Machine-learned estimates follow: all values approximate what the named method would give, and none is a calculation or measurement. Some random noise has been added.

The ML-estimated HSE06 defect-pair binding energy (all species neutral, positive for attraction) for the first-neighbour pair formed by an interstitial N atom and a single C atom replacing Si in Si (Fd-3m) is about 0.32 eV.
If ML-estimated HSE06 is used for the defect in Ge (Fd-3m) made by adding the Nb_i defect to the dopant-decorated vacancy AlV (remark: all defects neutral), the resulting interstitial trapping energy is about 2.28 eV.
In the case of substitutional Be on the Ge site in the interfacial region of Hf5Si3/Ge(110) (remark: an idealized interface), the interfacial segregation energy (energy at the preferred interface site, taking the semiconductor interior as zero) from ML-estimated r2SCAN is -1.37 eV.
Q: What is the ML-estimated r2SCAN relaxed adhesion energy (work per area to split the interface, minimized over which surface keeps the impurity) for the Ir(001)/bismite-type Bi2O3(010) stack with Cl at 0.56 monolayer coverage between the layers (remark: not checked against measurements)? A: 0.11 J/m2.
For a system consisting of one As atom in place of a host Y atom directly beside a vacant Y site in bixbyite Y2O3, the ML-estimated HSE06 pairing energy (isolated neutral defects minus neutral pair, positive if bound) is 5.3 eV.
Property: binding energy (drop in energy from two distant neutral defects to one neutral pair); system: the nearest-neighbour configuration of one C atom in place of a host Y atom and the Hf_i defect in bixbyite Y2O3; ML-estimated HSE06 value: 6.0 eV.
Result for the interface between W(110) and TaN-ended ε-Fe2N-type Ta2N(10-11) containing 7.8 atoms/nm² of C (remark: this method has passed no lab check, and failed one on pairs that react), ML-estimated r2SCAN+rVV10 level, separation energy per unit area (after relaxation, impurity kept on the side that minimizes the energy): 3.7 J/m².
Q: What is the ML-estimated HSE06 pair binding energy (neutral charge states, negative if unbound) for a pair of adjacent defects in zinc-blende BAs comprising the Au interstitial and Br at a site normally held by As? A: about 2.10 eV.
The predicted work of separation (relaxed separated slabs minus the joined interface, per unit area, with the impurity on its preferred side) for W(110) on ZrC(110) (rock salt structure) with a sheet density of 3.2e14 F atoms per cm² trapped beneath the film (remark: not checked against measurements), using ML-estimated r2SCAN, is 2.7 J/m².
At the ML-estimated r2SCAN level, the minimum segregation energy (interface minus semiconductor interior, at the most favourable site) for an interstitial O atom at the interface of Si(001) with an overlayer of PdGa5 (relaxed from COD 1522867) (remark: an idealized interface) is -0.5 eV.
For the RuAl(110)-on-fluorite-type CaF2(110) interface carrying 3.6 atoms/nm² of F (remark: not checked against measurements), the ML-estimated r2SCAN relaxed work of separation (impurity left on the energetically preferred surface) is 0.48 J/m2.
[ML-estimated HSE06] The incremental interstitial binding energy for one F atom in an interstitial position added to a cluster of four Sn substituted next to a vacancy in silicon (remark: all defects neutral) is 1.1 eV.
Question: For the complex formed when one Na atom in an interstitial position joins a dopant-vacancy complex of composition P4V in Ge, what is the interstitial detachment energy (cost of moving the added interstitial far from the cluster, all species neutral) in ML-estimated HSE06? Answer: 2.5 eV.
System: substitutional Bi at the buried interface of Rh2Ge-covered Si(001) (remark: an idealized interface); functional: ML-estimated r2SCAN; segregation energy per atom (most stable interface position minus a position inside the semiconductor): -1.5 eV.
